Note: every value here is a machine-learned estimate of the named method's result; none was calculated or measured. Some random noise has been added.

Note on an interface holding Ti at a coverage of 0.19 ML between CuZn(110) and GaN(10-10) (wurtzite structure) (remark: not checked against measurements): work of separation (relaxed, with the impurity staying on whichever surface gives the lower energy) with ML-predicted r2SCAN is about 1.7 J/m2.
The entry for the interface between Sb(0001) and Mo-ended cubic perovskite-type SrMoO3(001) containing 11.2 Cl atoms per square nanometre (remark: not checked against measurements) records the ML-predicted r2SCAN work of separation (relaxed, with the impurity staying on whichever surface gives the lower energy) as 1.0 J/m2.
The ML-predicted HSE06 value of the association energy (energy released on pairing, with all species neutral) for a defect pair in anatase TiO2 with one B atom in place of a host Ti atom next to Be occupying one Ti site is 0.61 eV.
Density functional theory with ML-predicted r2SCAN puts the relaxed adhesion energy (work per area to split the interface, minimized over which surface keeps the impurity) for V-ended V3Si(001) (A15 structure) coated with W(110), with F at 1/2 monolayer coverage at the boundary (remark: not checked against measurements) at 1.15 J/m2.
